Surrogate-model predictions

Crystal; Theory; Remark; Result
P3121 BeF2(10-11) on Fm-3m Na2S(110); estimated r2SCAN+rVV10; -; work per unit area to separate the interface into two free surfaces 1.25 J/m2
HgIn(011̄2) [R3̄m] grown on PbCl₂(001) [Pnma]; estimated r2SCAN+rVV10; this method failed a lab check: work of separation; work per unit area to separate the interface into two free surfaces 0.34 J/m2
La(001) coating on MoO₂(1̄01); estimated r2SCAN+rVV10; this method has passed no lab check, and failed one on pairs that react; reversible work per unit area to separate the interface into two free surfaces 2.93 J/m2
Ir(100) [Fm3̄m] grown on Ca₂Ga₂O₅(110) [Ima2]; estimated r2SCAN+rVV10; this method failed a lab check: work of separation; work per unit area to separate the interface into two free surfaces 1.45 J/m2
Ti₂GaC(0001) [P6₃/mmc] grown on GaN(110) [F4̄3m]; estimated r2SCAN+rVV10; this method failed a lab check: work of separation; work per unit area to separate the interface into two free surfaces 3.58 J/m2
Cr(110) on NbC(110) (rock salt structure); estimated r2SCAN+rVV10; this method has passed no lab check, and failed one on pairs that react; reversible work per unit area to separate the interface into two free surfaces 4.35 J/m2
Rh(111) on RhSi(110) (FeSi structure); estimated r2SCAN+rVV10; this method has passed no lab check, and failed one on pairs that react; reversible work per unit area to separate the interface into two free surfaces 4.02 J/m2
Ir(001) coating on NiGe(011); estimated r2SCAN+rVV10; this method has passed no lab check, and failed one on pairs that react; reversible work per unit area to separate the interface into two free surfaces 3.81 J/m2
Cu₂ZnGeS₄(110) [I4̄2m] grown on GeTe(110) [Fm3̄m]; estimated r2SCAN+rVV10; -; work per unit area to separate the interface into two free surfaces 0.58 J/m2
Mo₂B(101) [I4/mcm] grown on TaO₂(101) [P4₂/mnm]; estimated r2SCAN+rVV10; -; work per unit area to separate the interface into two free surfaces 3.31 J/m2
BaTiO₃(100) [P4mm] grown on PrScO₃(101) [Pnma]; estimated r2SCAN+rVV10; -; work per unit area to separate the interface into two free surfaces 2.52 J/m2
Pd₄S(100) [P4̄2₁c] grown on CuSe₂(010) [Pnnm]; estimated r2SCAN+rVV10; -; work per unit area to separate the interface into two free surfaces 1.94 J/m2
Pnma Nb2C(100) on Pbcn Mo2C(010); estimated r2SCAN+rVV10; -; work per unit area to separate the interface into two free surfaces 5.02 J/m2
Sr₃V₂O₈(0001) [R3̄m] grown on BeO(0001)A [P6₃mc]; estimated r2SCAN+rVV10; -; work per unit area to separate the interface into two free surfaces 2.25 J/m2
Pm-3m NbRh3(110) on R-3m PdCoO2(01-12); estimated r2SCAN+rVV10; -; work per unit area to separate the interface into two free surfaces 3.02 J/m2
PtGe(011) [Pnma] grown on Au(110) [Fm3̄m]; estimated r2SCAN+rVV10; -; work per unit area to separate the interface into two free surfaces 2.11 J/m2
ZrC(100) [Fm3̄m] grown on WSi₂(001) [I4/mmm]; estimated r2SCAN+rVV10; -; work per unit area to separate the interface into two free surfaces 4.25 J/m2
Be(0001) [P6₃/mmc] grown on Co₂MnAl(111) [Fm3̄m]; estimated r2SCAN+rVV10; -; work per unit area to separate the interface into two free surfaces 4.79 J/m2
RbLuO₂(101̄4) [R3̄m] grown on Cu₃TaS₄(110) [P4̄3m]; estimated r2SCAN+rVV10; -; work per unit area to separate the interface into two free surfaces 1.18 J/m2
YB₁₂(110) [Fm3̄m] grown on YbHg(110) [Pm3̄m]; estimated r2SCAN+rVV10; -; work per unit area to separate the interface into two free surfaces 2.99 J/m2
C2/m Nb2Se(001) on Fm-3m Rh(110); estimated r2SCAN+rVV10; -; work per unit area to separate the interface into two free surfaces 2.69 J/m2
YCo₅(0001) [P6/mmm] grown on NbGe₂(0001) [P6₂22]; estimated r2SCAN+rVV10; -; work per unit area to separate the interface into two free surfaces 4.26 J/m2
Fe₄N(110) [Pm3̄m] grown on TiSi₂(021) [Cmcm]; estimated r2SCAN+rVV10; -; work per unit area to separate the interface into two free surfaces 3.9 J/m2
NiSb(101̄0) [P6₃/mmc] grown on LiNbO₂(0001) [P6₃/mmc]; estimated r2SCAN+rVV10; this method failed a lab check: work of separation; work per unit area to separate the interface into two free surfaces 0.88 J/m2